# Surrogate-model predictions for materials that may not exist (not first-principles results)

formula & symmetry & case & method & remark & result \\
\hline
La(SO$_4$)(OH) & P2$_1$/c & - & ML-DFT (r2SCAN) & - & static dielectric constant κ 10.6 \\
Gd$_2$NH$_3$ & P-1 & - & ML-r2SCAN+rVV10 & without LO-TO splitting & highest-frequency Γ mode without LO–TO splitting 1342 cm-1 \\
Ti2Cu3Sc & P4mm & - & ML-DFT (r2SCAN) & - & estimated E$_{gap}$ 0.00 eV \\
InAs/In$_{0.4375}$Al$_{0.5}$Ga$_{0.0625}$As$_{0.375}$P$_{0.625}$ interface on a (001) In$_{0.625}$Ga$_{0.375}$P substrate & - & - & ML-HSE06 with spin–orbit coupling & this method failed a lab check & conduction band step from InAs to In$_{0.4375}$Al$_{0.5}$Ga$_{0.0625}$As$_{0.375}$P$_{0.625}$ 0.90 eV \\
Bi2S3 & P-421c & Bi migration by the vacancy mechanism, charge: 3, path: the easiest & ML-HSE06 on a learned potential's paths & - & activation energy for migration 0.91 eV \\
amorphous Y0.8Sr0.2O1.2N0.13 on InGaP2 & - & - & ML-r2SCAN with hybrid band edges & a learned potential made the glass; this method failed a lab check & conduction band offset (CBO, Y$_{0.8}$Sr$_{0.2}$O$_{1.2}$N$_{0.13}$ minus InGaP$_2$) 1.40 eV \\
CaGa$_2$SnN$_4$ & I-42m & - & ML-hybrid DFT (HSE06) & - & estimated E$_{gap}$ 2.14 eV \\
CeCoB$_4$ & Pbam & - & ML-DFT (PBEsol) & - & compression modulus 219 GPa \\
silver indium telluride & I-42d & Ag/In site exchange, charge: 0 & ML-r2SCAN+rVV10 & - & defect formation energy E$_{form}$ of a closely spaced antisite pair 0.85 eV \\
Cu$_3$Ga$_2$NaO$_6$ & Cmcm & - & ML-r2SCAN+U & - & estimated E$_{gap}$ 1.14 eV \\
TiFe$_4$V & C2/m & - & ML-DFT (r2SCAN) & - & plasma frequency 4.12 eV \\
VNi$_3$ on AlAs(001) & - & - & ML-r2SCAN with HSE06 band edges & this method failed a lab check & Φ$_{Bn}$ 0.97 eV \\
Cr$_3$PdN(111) slab & P-4m2 & - & ML-DFT (r2SCAN) & - & E$_{vac}$ − E$_F$ 4.58 eV \\
Y$_2$GeSr & Amm2 & - & ML-r2SCAN+rVV10 & - & estimated E$_{gap}$ 0.00 eV \\
silicon diphosphide & Pa-3 & neutral P-site vacancy, P-rich & ML-DFT (r2SCAN) & - & formation energy E$_f$ 1.87 eV \\
Lu(SeO$_3$)F & P2$_1$/m & O-site B, in the growth limit that most favours this defect & ML-r2SCAN with HSE06 band edges & further charges may be stable & defect formation energy at mid-gap 5.52 eV \\
F-43m SiGe(110) on I-42d CuInS2(101) & - & - & ML-r2SCAN+rVV10 with HSE06 band edges & - & valence band step from CuInS$_2$ to SiGe 0.69 eV \\
Y$_8$C$_3$OSe$_4$(02-21) slab & R-3m & - & ML-DFT (r2SCAN) & - & E$_{vac}$ − E$_F$ 2.69 eV \\
Li$_2$CaF$_4$ & Cmmm & antisite Li on the Ca sublattice, in the growth limit that most favours this defect & ML-r2SCAN with HSE06 band edges & further charges may be stable & defect formation energy at mid-gap -0.98 eV \\
YCu$_2$Sb$_2$ & Cmcm & - & ML-DFT (r2SCAN) & - & orientation-averaged linear expansion coefficient α(300 K) 16.4 ppm/°C \\
Zr$_2$Co$_2$Ga$_3$Sc$_7$(001) slab & I4mm & - & an ML model of the study of adsorption in HSE06 (starting from r2SCAN's structures) & - & HSE06-calculated oxygen adsorption energy ΔE_O -2.95 eV \\
vanadium oxytrifluoride & P2$_1$/c & native F interstitial & ML-r2SCAN+rVV10 with HSE06 band edges & further charges may be stable & donor level (+/0) above E$_v$ 2.47 eV \\
non-crystalline Ti$_{42}$Sr$_{30}$W$_{28}$ & - & - & ML-DFT (r2SCAN) & a learned potential made the glass & ΔE$_f$ 0.32 eV/atom \\
Yb$_2$Zn(SO$_4$)$_2$(TeO$_3$)$_2$ & P-1 & - & ML-DFT (r2SCAN) & - & hole effective mass m$_h$* 12.6 mₑ \\